* orthorhombic Mg2In6Ni2Sn7 (space group Fmmm, orthorhombic): ML-r2SCAN+rVV10 formation enthalpy 0.01 eV per atom
* fcc aluminum(111)/tetragonal bismuth oxyselenide (101) interface: ML-r2SCAN+rVV10 (remark: this method failed a lab check) ideal work of separation (W_sep) 0.89 J/m2